Surrogate-model predictions

Compound & Symmetry & System & Theory & Result \\
\hline
wurtzite AlN & - & complex of a Fe interstitial and Y substituting for Al (Fe$_{\mathrm{i}}$–Y$_{\mathrm{Al}}$) & ML-predicted hybrid DFT (HSE06) & binding energy (positive if they attract) (Y_Al(0) + Fe_i(+3) → Y_Al–Fe_i(+3)) 0.35 eV \\
rutile SnO$_2$ & - & complex of a Na interstitial and Be substituting for Sn (Na$_{\mathrm{i}}$–Be$_{\mathrm{Sn}}$) & estimated hybrid DFT (HSE06) & binding energy (positive if they attract) (Be_Sn(-2) + Na_i(+1) → Be_Sn–Na_i(-1)) 1.62 eV \\
HfZrO$_4$ & #7 & complex of Y substituting for Hf and Sb substituting for Zr (Y$_{\mathrm{Hf}}$–Sb$_{\mathrm{Zr}}$), alloy with ordered site occupancy & ML-hybrid DFT (HSE06) & binding energy (positive if they attract) (Sb_Zr(+1) + Y_Hf(-1) → Sb_Zr–Y_Hf(0)) 0.26 eV \\
wurtzite GaN & - & complex of S substituting for N and Br substituting for N (S$_{\mathrm{N}}$–Br$_{\mathrm{N}}$) & ML-hybrid DFT (HSE06) & binding energy (positive if they attract) (between neutral defects) -0.01 eV \\